This document contains no calculations or measurements, only machine-learned estimates of what each named method would give. Some random noise has been added.

Evaluating the relaxed film-substrate work of separation for a film of palladium(111) on molybdenum monocarbide (10-10) with F at a coverage of 0.50 ML at the interface (remark: not checked against measurements) with ML-predicted r2SCAN gives 0.76 J/m2.
Next is tungsten(110) deposited over a sheet density of 2.4e14 S atoms per cm² on rock salt-type tantalum nitride (110) (remark: not checked against measurements), where ML-predicted r2SCAN puts the work of adhesion (energy per area to part the interface into relaxed surfaces, leaving the impurity where the energy is lower) at 2.2 J/m2.
For reference, the ML-predicted r2SCAN relaxed work of separation for Hf-terminated strontium hafnate (101) covered first with 2.3e14 Cl atoms per square centimetre and then with titanium aluminide (101) (remark: not checked against measurements) is about 0.3 J/m2.
ML-predicted r2SCAN+rVV10 predicts the relaxed separation work for copper(111) on BaO-terminated barium zirconate (001) with F at a coverage of 0.40 ML where the two meet (remark: this method failed a lab check: a work of adhesion's change between two substrates) to be about 0.82 J/m2.
Entry for iridium(111) deposited over 4.8 Cr atoms per square nanometre on quartz-type germanium dioxide (0001) (remark: this method failed a lab check: a work of adhesion's change between two substrates): ML-predicted r2SCAN+rVV10 work of separation (relaxed separated slabs minus the joined interface, per unit area, with the impurity on its preferred side) = 1.0 J/m2.
For scandium diboride (10-11) covered first with a sheet density of 6.0e14 S atoms per cm² and then with AgMg(110) (remark: not checked against measurements), the interfacial work of separation (both surfaces relaxed, impurity retained by the one that binds it more strongly) expected from ML-predicted r2SCAN is about 0.9 J/m2.
Modelling tungsten(110) on niobium pentoxide (111) with an amount of C equivalent to 1 ML where the two meet (remark: not checked against measurements) with ML-predicted r2SCAN, one finds that the relaxed work of separation (cost per unit area of detaching the film, with the impurity on the more favourable face) is about 0.1 J/m2.
Note that the ML-predicted r2SCAN relaxed work of adhesion for the platinum(001)/zirconium silicate (100) stack with O at 8.2 atoms per nm² between the layers (remark: not checked against measurements) is 0.7 J/m2.
For the barium(110)/titanium nitride (110) interface after the addition of H at 2.0 atoms per nm² (remark: this method has passed no lab check, and failed one on pairs that react), the ML-predicted r2SCAN+rVV10 relaxed interfacial work of separation is about 2.12 J/m2.
Here the work of separation for the vanadium(110)/lanthanum indate (100) interface with 6.4 atoms of H per square nanometre (remark: not checked against measurements) is given by ML-predicted r2SCAN as about 2.4 J/m2.
In this work, the work of adhesion (energy per area to part the interface into relaxed surfaces, leaving the impurity where the energy is lower) for silver(001) in contact with tantalum disilicide (0001) across an interface containing Ti at 9.1 atoms per nm² (remark: not checked against measurements) at the ML-predicted r2SCAN level is 2.6 J/m2.
The entry for the silver(001)/strontium oxide (001) interface after the addition of H impurities at 1.1e15 cm⁻² (remark: not checked against measurements) records the ML-predicted r2SCAN separation energy per unit area (after relaxation, impurity kept on the side that minimizes the energy) as 0.9 J/m2.
According to ML-predicted r2SCAN+rVV10, the interfacial work of separation (both surfaces relaxed, impurity retained by the one that binds it more strongly) for the niobium(110)/hafnium disilicide (111) boundary decorated with 6.1 Zr atoms per square nanometre (remark: this method has passed no lab check, and failed one on pairs that react) equals 3.68 J/m2.
The interfacial work of separation (both surfaces relaxed, impurity retained by the one that binds it more strongly) that ML-predicted r2SCAN assigns to niobium(110) in contact with lithium fluoride (110) across an interface containing 9.0 Ti atoms per square nanometre (remark: not checked against measurements) is 1.5 J/m2.
System: gold(111) bonded to ditantalum silicide (112) with 1.1e15 Cl atoms per square centimetre in between (remark: not checked against measurements); functional: ML-predicted r2SCAN; impurity-modified work of separation: 0.3 J/m2.
With exchange and correlation described by ML-predicted r2SCAN+rVV10, the relaxed work of separation (impurity left on the energetically preferred surface) for the indium(101)/cobalt disilicide (110) boundary decorated with 6.0e14 atoms/cm² of N (remark: this method has passed no lab check, and failed one on pairs that react) is 1.7 J/m2.
